Rough figures, taken from calculations and perturbed at random.

If approximate DFT (r2SCAN) is used for interfacial Li_i in Si0.5Ge0.5/Si(111) (0.65×10¹⁴ atoms/cm²) (remark: the alloy is an ordered stand-in), the resulting segregation energy (from the interior of Si0.5Ge0.5) is about 0.0 eV.
For the segregation energy (from the interior of Si) of interstitial fluorine at the interface of germanium grown on (110)-oriented silicon (1.59×10¹⁴ atoms/cm²), approximate hybrid DFT (HSE06) yields 0.0 eV.
With exchange and correlation described by approximate DFT (r2SCAN), the segregation energy (from the interior of GaN) for Sc substituting for Ga or In at the In0.25Ga0.75N/GaN(0001) interface (2.85×10¹⁴ atoms/cm²) (remark: a nearly equal site gives another shift) is -0.09 eV.
As for Sb substituting for N at the Al0.25Ga0.75N/GaN(0001) heterointerface (2.85×10¹⁴ atoms/cm²), the segregation energy (from the interior of Al0.25Ga0.75N) with approximate DFT (r2SCAN) comes out at about -0.54 eV.
Checked the approximate hybrid DFT (HSE06) segregation energy (from the interior of GaAs) for Si substituting for Al or Ga at the Al0.25Ga0.75As/GaAs(001) interface (1.56×10¹⁴ atoms/cm²) and got -0.03 eV.
